PbCoCl4 (space group P2/m)
functional: ML-r²SCAN+U+rVV10 shifted to the HSE06 gap
photon energy at which the direct absorption coefficient reaches 10 μm⁻¹: 4.79 eV

ScV₂Ni₄Ca₄ (space group No. 71)
functional: ML-r2SCAN
absorption cross section per unit volume of a small sphere in water from 700 to 1350 nm: 5.82 μm²/μm³

Y₄Pd₂AuZn (space group No. 166)
functional: ML-r2SCAN
R(450 nm): 29.4 %

ZnCeN2 (space group I-42d), (100) surface
functional: ML-r2SCAN
scalar surface stress ½ Tr f (positive if tensile): 0.29 N/m

K₂SnAs₂O₆ (space group No. 164)
functional: ML-HSE06
predicted spin-orbit-corrected direct band-gap energy: 4.51 eV

Ba₁₁Al₂Sn₃Pt₆ (space group No. 123)
functional: ML-r²SCAN+rVV10
interband contribution to ε_2 at 5 eV: 5.66

LiTiGe₂ (space group No. 62)
functional: ML-r2SCAN
R(650 nm): 48.6 %

SnMoP₂O₈ (space group No. 25)
functional: ML-r²SCAN+U shifted to the HSE06 gap
birefringence at 589 nm: 0.243

W3Ti3NbN8 (space group R-3m)
functional: ML-r2SCAN
interband contribution to ε_2 at 1.25 eV: 21.1

LaZn₂Al₄ (space group No. 65)
functional: ML-r2SCAN
R(550 nm): 69.5 %

NaLiCu5Sn2Ge2O14 (space group P-1)
functional: ML-r²SCAN+U
highest spin moment in any atom-centred sphere: 0.72 Bohr magnetons

La₂AlGa₂FeCu (space group No. 10)
functional: ML-r2SCAN
imaginary part of the dielectric constant at a wavelength of 633 nm: 22.1